None of the values below was calculated or measured; each is a machine-learned estimate of what the named method would yield. Some random noise has been added.

The ML-predicted r2SCAN number for the segregation energy (negative when the best interface site is more stable than a site inside the semiconductor) of one Zn atom in an interstitial position at the interface of Ge(110) with an overlayer of NiSi (remark: an idealized interface) is -2.28 eV.
The short answer is that the ML-predicted r2SCAN interfacial work of separation for the Mo(110)/AlPO4(10-12) (berlinite structure) boundary decorated with 6.7e14 C atoms per square centimetre (remark: not checked against measurements) is 0.4 J m⁻².
Going by ML-predicted HSE06, the association energy (energy released on pairing) for neutral pair from neutral constituents for the La–Mn complex (La_Si–Mn_i) in silicon-I should be 2.4 eV.
The ML-predicted r2SCAN+rVV10 result for the work of adhesion (energy per area to part the interface into relaxed surfaces, leaving the impurity where the energy is lower) of Ag(111) deposited over 8.7 atoms of O per square nanometre on Ta-terminated TaB2(0001) (aluminium diboride structure) (remark: this method has passed no lab check, and failed one on pairs that react) is 1.40 J m⁻².
Using ML-predicted HSE06, we find that the E_bind (energy cost of separating the pair) for neutral pair from neutral constituents for Ag on Al's site next to S on O's site in rhombohedral LaAlO3 (R-3c) is 0.3 eV.
Note that the ML-predicted HSE06 binding energy E_b (neutral pair from neutral constituents, energy cost of separating the pair) for the Ni-W pair (Ni_Si–Wᵢ) in Si is 1.9 eV.
